crystal	symmetry	case	functional	remark	result
HfTe3Tl2	P21/m	-	ML-HSE06	-	estimated energy band gap 0.45 eV
InxGa1−xSb (x = 0.4375)/In0.875Al0.125As0.875Sb0.125 heterojunction on InAs(001)	-	-	ML-HSE06 with spin–orbit coupling	this method failed a lab check	valence band offset Ev(In0.4375Ga0.5625Sb) − Ev(In0.875Al0.125As0.875Sb0.125) 0.69 eV
Al3GeHf9NiZn10	R3m	-	ML-HSE06	-	estimated energy band gap 0.00 eV
MoO3	Cc	O_i defect	ML-r2SCAN with HSE06 band edges	further charges may be stable	(1+/0) level relative to the valence band maximum 1.93 eV
AuCa2ScSe8Sn3	Cmcm	-	ML-r2SCAN+rVV10	-	effective mass of a hole (m*h) 0.39 m_e
Ge9Sb20Se71 glass	-	-	ML-r2SCAN with HSE06's shift	a learned potential made the glass; this method failed a lab check	estimated Tauc band gap 1.43 eV
Ba2Fe7Mo2O20Y	P3121	-	ML-r2SCAN+U	-	shear modulus of elasticity 35.6 GPa
Ba2CoWO6	Cc	-	ML-r2SCAN+U	-	K0 126 GPa
cubic CdS(110)/orthorhombic perovskite NaMgF3(010)	-	-	ML-r2SCAN+rVV10	this method failed a lab check	W_sep 0.50 J/m^2
orthorhombic CoB(110)/tetragonal Sr2ZnN2(001) contact	-	-	ML-r2SCAN+rVV10 with HSE06 band edges	this method failed a lab check	n-type Schottky barrier 0.97 eV
Sb10Si18Te72 glass	-	-	ML-r2SCAN+D3	a learned potential made the glass	estimated band gap Eg excluding band-tail states 1.14 eV
glassy Fe69P18Ti13	-	-	ML-r2SCAN	a learned potential made the glass	density ρ 6.72 g/cm^3